Estimated by a model fitted to DFT

surrogate HSE06 gives La substituting for Zr as a nearest neighbour of Ga substituting for O in monoclinic ZrO2 (P21/c) a complex binding energy for total charge -1 of 0.56 eV.
surrogate HSE06 predicts that the Ca-on-Si substitution and S substituting for O on neighbouring sites in alpha-quartz SiO2 (P3221) has a pair binding energy at total charge -2 of 0.66 eV.
ML-HSE06 predicts that a vacancy left by a missing Hf atom and substitutional Lu on the Hf site side by side in monoclinic HfO2 (P21/c) has a binding energy for Lu_Hf(-1) + v_Hf(-2) → Lu_Hf–v_Hf(-3) of -0.02 eV.
ML-HSE06 predicts that Si on O's site next to Sn on Al's site in alpha-Al2O3 (R-3c) has a neutral-state association energy of 3.49 eV.
surrogate HSE06 gives Ta on the Zn sublattice and a single Al atom replacing Zn on neighbouring sites in zincite (ZnO) a binding energy of the pair in charge state +3 of -0.91 eV.
ML-estimated HSE06 predicts that Ti on Si's site next to interstitial Fe in 4H-SiC has a binding energy for Ti_Si(0) + Fe_i(0) → Ti_Si–Fe_i(0) of 0.69 eV.
ML-predicted HSE06 predicts that an Ag_Si substitution paired with Ca in place of one Si atom in Si2N2O (Cmc21) has a binding energy (positive if they attract) (Ag_Si(-2) + Ca_Si(-2) → Ag_Si–Ca_Si(-4)) of -1.27 eV.
surrogate HSE06 predicts that an O_i interstitial beside the In vacancy in bixbyite In2O3 has a pair binding energy (v_In(0) + O_i(+1) → v_In–O_i(+1)) of 2 eV.
estimated HSE06 gives a nearest-neighbor pair of an extra, interstitial O atom and As on the Ga site in β-Ga2O3 a defect-pair binding energy for As_Ga(+2) + O_i(0) → As_Ga–O_i(+2) of 0.08 eV.
surrogate HSE06 gives a single Fe atom replacing Ga and substitutional W on the Ga site side by side in wurtzite GaN a defect-pair binding energy for Fe_Ga(0) + W_Ga(+3) → Fe_Ga–W_Ga(+3) of -0.05 eV.
surrogate HSE06 gives a complex of In occupying one Hf site and one Mg atom in place of a host Zr atom at nearest-neighbour separation in HfZrO4 (Pc) (an ordered alloy) a fixed-charge binding energy for In_Hf(-1) + Mg_Zr(0) → In_Hf–Mg_Zr(-1) of 0.6 eV.
surrogate HSE06 predicts that a complex of substitutional Ag on the Ge sublattice and an As_Ge substitution in germanium has a binding energy (positive if they attract) (Ag_Ge(-2) + As_Ge(+1) → Ag_Ge–As_Ge(-1)) of 1.01 eV.
ML-estimated HSE06 predicts that interstitial F in the first coordination shell of one N atom in place of a host B atom in h-BN has a binding energy in the neutral charge state of 3.95 eV.
ML-estimated HSE06 gives the 1NN complex of the C-on-Si substitution with one Mg atom in place of a host Si atom in SiGe, ordered as zinc blende (the real alloy is random) a pair binding energy at total charge 0 of 0.35 eV.
ML-predicted HSE06 gives the C_Al-C_N pair in wurtzite AlN a binding energy with the Fermi level at mid-gap of 2.55 eV.
ML-estimated HSE06 predicts that the V_In-Li_i pair in CuAu-I ordered InGaAs2 (P-4m2) (an ordered alloy) has a binding energy for E_F pinned at the conduction band's bottom of 1.04 eV.
ML-estimated HSE06 predicts that an interstitial Be atom and Ag on the Ge sublattice side by side in rutile GeO2 has a complex binding energy for total charge -1 of 3.16 eV.
estimated HSE06 gives a nearest-neighbor pair of a Si_Zn substitution and molybdenum in place of one zinc atom in sphalerite ZnSe a pair binding energy for a Fermi level at the valence band's top of -1.21 eV.
ML-predicted HSE06 predicts that Se at a P site next to Zr substituting for Ga in zinc-blende GaP has a fixed-charge binding energy for Se_P(+1) + Zr_Ga(-1) → Se_P–Zr_Ga(0) of 0.83 eV.
ML-predicted HSE06 gives the Lu-on-Ga substitution as a nearest neighbour of I on the Sb sublattice in zinc-blende GaSb a binding energy evaluated at the conduction band's bottom of 0.43 eV.
surrogate HSE06 predicts that a nearest-neighbor pair of strontium substituting for gallium and substitutional indium on the gallium sublattice in ZB GaAs has a pair binding energy (In_Ga(0) + Sr_Ga(-1) → In_Ga–Sr_Ga(-1)) of -0.03 eV.
estimated HSE06 gives Cl on O's site next to Mg on Sr's site in tetragonal SrTiO3 a binding energy (positive if they attract) (between neutral defects) of 0.27 eV.
ML-predicted HSE06 predicts that the 1NN complex of interstitial Na with interstitial Na in zinc-blende BAs has a neutral complex dissociation energy of 0.1 eV.
ML-estimated HSE06 gives a nearest-neighbor pair of Mn in place of one W atom and B substituting for W in 2H-WSe2 (P63/mmc) a binding energy (positive if they attract) (B_W(-2) + Mn_W(0) → B_W–Mn_W(-2)) of 0.6 eV.
surrogate HSE06 predicts that the K_i defect with N substituting for C as its nearest neighbour in diamond has an equilibrium binding energy at the conduction band's bottom of 2.66 eV.
ML-predicted HSE06 predicts that C on O's site next to Mo on Sn's site in rutile SnO2 has a binding energy for all-neutral constituents of 2.28 eV.
estimated HSE06 predicts that interstitial H beside Te replacing a N atom in beta-Si3N4 has an association energy for Te_N(-1) + H_i(-1) → Te_N–H_i(-2) of 0.03 eV.
ML-HSE06 gives a V_In vacancy beside substitutional calcium on the indium sublattice in zinc-blende InP a binding energy (positive if they attract) (Ca_In(-1) + v_In(-2) → Ca_In–v_In(-3)) of -0.26 eV.
estimated HSE06 gives the Na_Si substitutional defect with Na occupying one Hf site as its nearest neighbour in hafnon, HfSiO4 a binding energy of the complex formed via Na_Hf(+1) + Na_Si(+1) → Na_Hf–Na_Si(+2) of 1.82 eV.
estimated HSE06 gives a complex of S on the O sublattice and a single Re atom replacing Ti at nearest-neighbour separation in rutile TiO2 a binding energy (positive if they attract) (between neutral defects) of 0.24 eV.